Estimates, from a fitted model

For each compound: ML-estimated atomic volume [Å³]; ML-estimated linear thermal expansion coefficient [10⁻⁶ K⁻¹]; ML-estimated Debye temperature θ_D [kelvins]; ML-estimated melting point [kelvin]
Na3CoI4AsO3, 27.6, 24.9, 160, 765
Na5P3S6O7, 17.79, 24.7, 310, 734
Cs2ZnSnTe4, 39.1, 30.3, 130, 989
Sr3NaCr2O9, 14.24, 16.6, 370, 1473
Zn2B2SnO6, 12.06, 8.7, 360, 1213
CoAsH4Na5NO3, 14.09, 22.7, 320, 796
NaNd0.4La0.6Cr2O8, 14.30, 11.9, 340, 1257
FeBi2ClO4, 15.78, 11.3, 250, 1197
SNi2, 12.52, 14.1, 370, 1208
NaMgMoHS5, 21.6, 20.5, 250, 837
TbH2SClO5, 12.82, 18.9, 320, 871
NiS3KClO3, 19.64, 21.4, 260, 812
KP2H4PdO9, 11.95, 22.7, 320, 740
BaCo2Sb2O7F2, 13.36, 12.4, 360, 1545
CH2V3N2Cl11, 21.3, 28.5, 190, 421
Ca2Al3V2O2, 15.53, 13.5, 470, 1733
Cs2C7S2F5, 17.50, 31.6, 170, 586
GaH5C6I5Br5, 24.4, 28.8, 130, 428
MgSiH2O4, 9.86, 11.0, 570, 1084
Mg5Mo3, 18.60, 13.2, 370, 1338
TlAg2As2O7, 14.54, 14.6, 240, 923
FeBrO, 18.41, 16.2, 230, 1016
EuGa4Os, 18.41, 13.4, 260, 1365
Ba2HoY2O6F (#11), 16.31, 11.2, 380, 2270